V/Ge (001) stack | ML-r2SCAN with HSE06 band edges (remark: this method failed a lab check) | electron barrier 0.6 eV
β-AlGaO3/β-Ga2O3 heterojunction on a (010) β-Al1.5In0.5O3 substrate | an ML model of a dielectric-dependent hybrid + SOC (remark: this method failed a lab check) | hole barrier from the first layer into the second 0.0 eV